Output of a DFT surrogate for known or invented materials.

trechmannite AgAsS2; ML-r2SCAN meta-GGA; hole effective mass: 2.0 m₀
Sn3Ge2IrPbF9 (C2/c); ML-r2SCAN+rVV10 (remark: without LO-TO splitting); top zone-centre optical mode: 505 cm^-1
LiCuZnSnS4 (P-1); ML-r2SCAN+rVV10, without spin-orbit coupling, averaged at 300 K, over all directions; ⟨mh*⟩: 1.5 m₀
CdNb on ZrO2, interfacial oxygen 4.5 nm⁻²; ML-r2SCAN meta-GGA (remark: a learned potential made the glass; this method failed a lab check); effective work function of the metal on the dielectric: 4.1 eV
La0.6Nd0.4O1.09N0.27/GaN insulator-semiconductor interface; ML-r2SCAN with hybrid band edges (remark: a learned potential made the glass; this method failed a lab check; 4f levels left out); ΔEc (insulator minus the semiconductor): 0.8 eV
Lu2RuO5 (C2/c); ML-r2SCAN meta-GGA; compression modulus: 162 GPa
glassy Ti25Si6.1Bi2.7O66.2; ML-r2SCAN meta-GGA (remark: a learned potential made the glass); static dielectric constant: 22
glassy Zr20.8Si7.3Hf3.3Ta1.7O66.9; ML-r2SCAN with HSE06's shift (remark: a learned potential made the glass; this method failed a lab check); predicted Eg (Tauc): 5.2 eV
Mg3InSm (Pm-3m); ML-r2SCAN meta-GGA; plasma energy: 4.0 eV
CeZnGeSe (103) surface (P4/nmm); ML-r2SCAN meta-GGA; electron work function: 3.8 eV
Cu3TaS4 (110)/ZnSiAs2 (110) stack; ML-r2SCAN+rVV10 (remark: this method failed a lab check); interfacial work of separation: 0.8 J/m^2
amorphous Hf52Ti48 oxide; ML-r2SCAN+rVV10 (remark: a learned potential made the glass); material density: 7.0 g/cm3
NaSiTaO5 (C2/c); ML-HSE06+D3; predicted energy band gap: 5.5 eV
silicon nitride (Si3N4) (I-43d); ML-r2SCAN meta-GGA; r2SCAN electronic dielectric constant: 4.2
MgNi28Ba8Ga3N8 (001) surface (Pm); ML-RPBE; RPBE adsorption energy of CO: -1.1 eV
glassy Ti30.7Si2.7O66.7; ML-r2SCAN+rVV10 (remark: a learned potential made the glass); material density: 3.8 g/cm3
glassy Al17Si15.2La4.8O63; an ML model of a learned potential; mass density ρm: 3.1 g/cm3
Tc impurity in Ir at T = 650 K; ML-r2SCAN meta-GGA; free energy of solute segregation to grain boundaries: -0.1 eV
BiCu2TaRe2O14 (P3); ML-r2SCAN+U+rVV10; predicted energy band gap: 1.4 eV
NaTi2BrCl8 (P21/m); ML-r2SCAN+U (remark: without LO-TO splitting); top zone-centre optical mode: 437 cm^-1
Sm2BiSb (R-3m); ML-r2SCAN meta-GGA; plasma energy: 2.1 eV
GaAs0.5625P0.4375/AlAs0.6875P0.3125 interface (substrate: AlP(001)); ML-HSE06 + SOC (remark: this method failed a lab check); ΔEv (first layer relative to the second layer): 0.5 eV
SnB3O6 (R3), interstitial Sn; ML-HSE06 hybrid DFT (remark: further charges may be stable); charge-state transition level (+1/0) referenced to the VBM: 2.8 eV